Surrogate-model predictions

When Sc on In's site next to Zn on In's site in zinc-blende InP is calculated with ML-estimated HSE06, the binding energy with the Fermi level at the conduction band's bottom is -0.01 eV.
We ran ML-predicted HSE06 on a complex of Ga at a Si site and a P atom occupying a Si site in silicon and found that its binding energy (positive if they attract) (Fermi level at the conduction band's bottom) is 0.78 eV.
We ran surrogate HSE06 on substitutional Zr on the Ga site and the Mn_Ga substitutional defect side by side in InGaZnO4 [P2/m] (an ordered alloy) and found that its stabilization energy of the pair in Mn_Ga(+1) + Zr_Ga(+1) → Mn_Ga–Zr_Ga(+2) is -0.15 eV.
We ran estimated HSE06 on an Ag_B substitution paired with oxygen on the nitrogen site in h-BN [P63/mmc] and found that its complex binding energy, Ag_B(0) + O_N(+1) → Ag_B–O_N(+1) is 2.24 eV.
When Ti replacing a C atom paired with W in place of one C atom in diamond (C) is calculated with ML-HSE06, the charge-conserving binding energy for Ti_C(0) + W_C(-1) → Ti_C–W_C(-1) is 1.84 eV.
When the Ca_In-P_In complex in c-In2O3 is calculated with surrogate HSE06, the binding energy with pair and constituents neutral is 3.07 eV.
When Sn on the Mg sublattice immediately neighbouring the K interstitial in rock-salt MgO is calculated with ML-HSE06, the neutral-state association energy is 0.82 eV.
When a nearest-neighbor pair of P in place of one Si atom and Ba replacing a C atom in 4H-SiC is calculated with ML-HSE06, the energy lowering upon pairing, Ba_C(0) + P_Si(+1) → Ba_C–P_Si(+1) is 1.39 eV.